Predictions of a model fitted to DFT for possibly hypothetical materials (not simulated directly):

1. TiVGaC (P-3m1): ML-r2SCAN, quasi-harmonic to first order mean linear thermal expansion at 300 K by r2SCAN 7.6 10⁻⁶/K
2. ZrCuSi (Pnma, no. 62): ML-r²SCAN mean linear thermal expansion at 300 K 9.0 ppm/K
3. In₆UO₁₂ (R3̄, no. 148): ML-r²SCAN mean linear thermal expansion at 300 K 7.5 ppm/K
4. RbMgAlP₂ (R3, no. 146): ML-r2SCAN, quasi-harmonic to first order mean linear thermal expansion at 300 K by r2SCAN 13.5 10⁻⁶/K
5. strontium sulfoapatite (Sr₁₀(PO₄)₆S): ML-r²SCAN mean linear thermal expansion at 300 K 11.7 ppm/K
6. Hf₂B₂N (P6₃/mmc, no. 194): ML-r2SCAN, quasi-harmonic to first order mean linear thermal expansion at 300 K by r2SCAN 5.6 10⁻⁶/K
7. Y₃NbFe₂P₂Pt₆ (C2/m, no. 12): ML-r²SCAN mean linear thermal expansion at 300 K 9.6 ppm/K
8. K4CdAsP (Cm): ML-r2SCAN, quasi-harmonic to first order mean linear thermal expansion at 300 K by r2SCAN 27.1 10⁻⁶/K
9. WY₇ (P6̄m2, no. 187): ML-r²SCAN mean linear thermal expansion at 300 K 9.0 ppm/K
10. YAg₄Zn₈ (I4/mmm, no. 139): ML-r2SCAN, quasi-harmonic to first order mean linear thermal expansion at 300 K by r2SCAN 19.5 10⁻⁶/K
11. Cs₂BaPdF₆ (Fm3̄m, no. 225): ML-r2SCAN, quasi-harmonic to first order mean linear thermal expansion at 300 K by r2SCAN 18.7 10⁻⁶/K
12. CaRu2Ge2 (I4/mmm): ML-r²SCAN mean linear thermal expansion at 300 K 8.8 ppm/K
13. Ga₆Cu₂Si₂B₂W (P4₂/mnm, no. 136): ML-r²SCAN mean linear thermal expansion at 300 K 11.6 ppm/K
14. CaRu₃B₂ (Cmcm, no. 63): ML-r²SCAN mean linear thermal expansion at 300 K 7.7 ppm/K
15. YGa₃ (Pm3̄m, no. 221): ML-r2SCAN, quasi-harmonic to first order mean linear thermal expansion at 300 K by r2SCAN 18.6 10⁻⁶/K
16. Sr₄Ga₂Bi₉Sb₃ (P2₁2₁2, no. 18): ML-r2SCAN, quasi-harmonic to first order mean linear thermal expansion at 300 K by r2SCAN 17.6 10⁻⁶/K
17. foordite SnNb₂O₆: ML-r²SCAN mean linear thermal expansion at 300 K 5.9 ppm/K
18. Nb₃GeC (Cmcm, no. 63): ML-r²SCAN mean linear thermal expansion at 300 K 6.6 ppm/K
19. Nd₂Pd₂O₅ (P4₂/m, no. 84): ML-r²SCAN mean linear thermal expansion at 300 K 8.3 ppm/K
20. MnV₃S₆ (Pmm2, no. 25): ML-r²SCAN mean linear thermal expansion at 300 K 12.8 ppm/K
21. Bi₄Se₃ (R3̄m, no. 166): ML-r2SCAN+rVV10 mean linear thermal expansion at 300 K 14.2 ppm/K
22. Ca₆Al₂NF (Fm3̄m, no. 225): ML-r2SCAN, quasi-harmonic to first order mean linear thermal expansion at 300 K by r2SCAN 15.2 10⁻⁶/K
23. Zr₄Co₃Cu₄Ir (I4/m, no. 87): ML-r²SCAN mean linear thermal expansion at 300 K 9.8 ppm/K
24. BaThIn₃O₈ (Cc, no. 9): ML-r2SCAN, quasi-harmonic to first order mean linear thermal expansion at 300 K by r2SCAN 8.1 10⁻⁶/K